Machine-learning estimates, not calculations

[surrogate HSE06] fluorite-type CaF2, diffusion of the Mo_Ca-V_Ca complex, charge state 0: migration barrier = 2.71 eV
[ML-predicted HSE06] rhombohedral AlLaO3, S_i migration, charge state 0: migration barrier = 1.29 eV
[ML-estimated r2SCAN] orthorhombic Si2N2O, Sn_i migration, charge state 0: migration barrier = 0.88 eV
[estimated HSE06] Ge, diffusion of the Ta_Ge-V_Ge complex, charge state -2: migration barrier = 1.45 eV